ML estimates for known or invented materials (not first-principles results).

Ti₂TaFeC [No. 123] | ML-DFT (r2SCAN) | estimated energy gap: 0.00 eV
Sr₃Cu₂O₄(311̄) surface [No. 12], from the bulk band edges | ML-hybrid DFT (HSE06) | E_vac − E_VBM: 4.39 eV
ordered Rb₁.₅K₀.₅AgF₃ [No. 156] | ML-DFT (r2SCAN) | effective mass (holes): 13.0 m0
AlTiN2 [R-3m], (10-14) surface | ML-DFT (r2SCAN) | γ_surf: 1.46 J/m^2
CdH29C23N2O11 [P-1] | ML-r2SCAN and r2SCAN+rVV10 | clamped-ion dielectric permittivity ε(∞): 2.82
ZnF₂(010) surface [No. 61], from the bulk band edges | ML-hybrid DFT (HSE06) | E_vac − E_VBM: 9.86 eV
Ti₂Pd in contact with SiGe(001) | ML-DFT (r2SCAN) | interfacial energy σ: 0.08 J/m^2
LaY3MgSc2O10 [Imma], at 300 K | ML-DFT (r2SCAN) | monoisotopic lattice thermal conductivity: 3.02 W/(m K)
Pd(111)/ML Bi₂Te₃ | ML-r2SCAN+rVV10 with HSE06 band edges (remark: this method failed a lab check) | n-SBH: -0.41 eV
Ba₂SrGeO(100) surface [No. 123] | ML-r2SCAN+rVV10 | WF: 1.89 eV
non-crystalline Nb₂₃Pt₆₃W₁₄ | ML-DFT (r2SCAN) (remark: a learned potential made the glass; the modulus is about 15% above a fully relaxed glass's) | elastic modulus: 153 GPa
RbMnAs₂O₇ [No. 2] | ML-r2SCAN+U | CBM effective mass: 2.9 m0